Neural-network predictions for real and hypothetical materials (not calculations)

- Ti3Cu4 on ZnO(0001): ML-r2SCAN with HSE06 band edges (remark: this method failed a lab check) electron barrier -0.68 eV
- LiPCr4O8 [F-43m]: ML-DFT-HSE06 estimated band gap 3.11 eV
- SrSbS3 [Pnma]: ML-DFT-r2SCAN bulk modulus 46.8 GPa
- La4TbSe2S [P2/m]: ML-r2SCAN+rVV10 bulk modulus 65 GPa
- Sr2Cu(AsO4)2(001) slab [C2/m], from the bulk band edges: ML-DFT-r2SCAN ionization potential 6.48 eV
- Cu3Ga2RhO6 [P63/mcm]: ML-r2SCAN+U shear modulus 58 GPa
- NbV3O10 [P4]: ML-DFT-r2SCAN formation energy -2.57 eV/atom
- Y2Pd5Ge2 [P4/mmm]: ML-DFT-r2SCAN plasma frequency 3.58 eV